Machine-learning estimates, not calculations

| crystal | theory | remark | work of separation [J m-2] |
|---|---|---|---|
| Fm-3m Ag(110) on P63mc PbI2(0001) | estimated r2SCAN+rVV10 | this method failed a lab check: work of separation | 0.42 |
| Pm-3m ZrRh3(100) on Ibam SiSe2(010) | estimated r2SCAN+rVV10 | this method failed a lab check: work of separation | 2.52 |
| Pnma TiSi(210) on Pm-3m Ni3Si(100) | estimated r2SCAN+rVV10 | - | 4.72 |
| Im-3m Mo(110) on Pnma Co2Si(100) | estimated r2SCAN+rVV10 | - | 5.19 |
| P63/mmc Co(10-10) on Cmcm CaAg(001) | estimated r2SCAN+rVV10 | - | 2.45 |
| CaGeN₂(100) covered by BaPdS₂(010) | estimated r2SCAN+rVV10 | - | 1.19 |
| Pm-3m YAg(100) on Fm-3m YB12(100) | estimated r2SCAN+rVV10 | - | 3.82 |
| La(111)–TiSi-terminated Ti₅Si₃(101̄1) (Mn5Si3 type) interface | estimated r2SCAN+rVV10 | this method has passed no lab check, and failed one on pairs that react | 2.61 |
| TaGe₂(0001) covered by PtSe₂(0001) | estimated r2SCAN+rVV10 | - | 1 |
| Cd(0001)–InTaO₄(010) (wolframite type) interface | estimated r2SCAN+rVV10 | this method failed a lab check: a work of adhesion's change between two substrates | 0.75 |
| Si(111) covered by In(001) | estimated r2SCAN+rVV10 | this method failed a lab check: work of separation | 1.79 |
| Bi₂O₂Te(101) covered by LaH₂(111) | estimated r2SCAN+rVV10 | this method failed a lab check: work of separation | 1.47 |
| Ti₂InN(0001) covered by NbO(110) | estimated r2SCAN+rVV10 | - | 2.39 |
| CuPd(110)–Re-terminated ReB₂(0001) (rhenium diboride type) interface | estimated r2SCAN+rVV10 | this method has passed no lab check, and failed one on pairs that react | 4.36 |
| cubic La(100) covered by Pt₂Si(101) | estimated r2SCAN+rVV10 | - | 3.63 |
| Pnma SrSnO3(010) on Pnma LaYO3(100) | estimated r2SCAN+rVV10 | - | 1.58 |